Learned estimates of DFT results for materials that may not exist (not calculations)

At the ML model of a dielectric-dependent hybrid with spin–orbit coupling level, a KSbO3/SrHfO3 heterostructure, pseudomorphic on PrScO3(001) (remark: this method failed a lab check) shows a VBO (KSbO3 relative to SrHfO3) of 0.06 eV.

According to ML-r2SCAN+rVV10, Cu2MgSe2 (Pnnm) (remark: without LO-TO splitting) has a highest-frequency Γ mode without LO–TO splitting of 287 cm⁻¹.

At the ML-DFT (r2SCAN) level, a TaB2/ZnS(110) Schottky contact shows a specific interface energy γi of 0.95 J m-2.

At the ML-DFT (r2SCAN) level, amorphous Al62Zn38 oxide (remark: a learned potential made the glass) shows a static dielectric constant ε0 of 9.7.

According to ML-HSE06 with spin–orbit coupling, an In0.3125Ga0.6875As0.75P0.25/AlAs0.1875P0.8125 heterostructure, pseudomorphic on GaAs(110) (remark: this method failed a lab check) has a CBO (AlAs0.1875P0.8125 relative to In0.3125Ga0.6875As0.75P0.25) of -0.03 eV.

At the ML-r2SCAN+rVV10 level, P21/c Co2Al9(101) deposited on F-43m NiMnSb(111) (remark: this method failed a lab check) shows an ideal work of separation of 3.23 J m-2.

According to ML-DFT (r2SCAN), the interface between largely disordered BaW and a-ZrO2 (remark: a learned potential made the glass) has a rigid work of separation of 3.09 J m-2.

At the ML-hybrid DFT (HSE06) level, Sr2MgUO6 (strontium magnesium uranium oxide) (Fm-3m, #225) shows a predicted electronic band gap of 3.95 eV.

According to ML-r2SCAN+U, Mg10Sr5Sc4O21 (magnesium strontium scandium oxide) (C2/c, #15) has a bulk modulus B0 of 125 GPa.

According to ML-r2SCAN+rVV10, Bi(0001) on top of C-terminated antiperovskite-type Ti3AlC(111) (remark: this method failed a lab check) has an ideal work of separation of 1.26 J m-2.

According to ML-DFT (r2SCAN), FeAsTe (P21212, #18) has an ε∞ of 23.6.

According to ML-r2SCAN+rVV10 with HSE06 band edges, an Imm2 Cu2SnTe3(010) contact to Pnma SrSnO3(001), fit 2 (remark: this method failed a lab check) has a φBn of 0.34 eV.

According to ML-DFT (r2SCAN), amorphous S69Ta31 oxide (remark: a learned potential made the glass) has a static dielectric constant ε0 of 9.7.

According to ML-r2SCAN, quasi-harmonic to first order, MgAl2Se4 (magnesium aluminum selenide) (I-4, #82) has a r²SCAN orientation-averaged coefficient of linear thermal expansion at 300 K of 7.6 10⁻⁶/K.

According to ML-r2SCAN+rVV10, Ba3ZrO5 (barium zirconium oxide) (Pnma, #62) has a predicted electronic band gap of 3.57 eV.

At the ML-r2SCAN+rVV10 level, Be12Zn6As4Se3S21 (P1, #1) shows a formation energy of -0.87 eV per atom.